scandium(III) selenide (Fddd), I(Se) defect; ML-r²SCAN with HSE06 band edges (remark: further charges may be stable); transition level above valence band (+1/0): 1.45 eV
barium triselenide (P-42_1m), As(Se) defect; ML-HSE06 (remark: further charges may be stable); transition level above valence band (+1/0): 0.35 eV
Y2SrS4 (Pnma), Pr(Sr) defect; ML-r²SCAN with HSE06 band edges (remark: further charges may be stable; 4f levels left out); transition level above valence band (+1/0): 2.64 eV
La3NpO7 (P-1), interstitial O; ML-HSE06 (remark: further charges may be stable); transition level above valence band (+1/0): 0.55 eV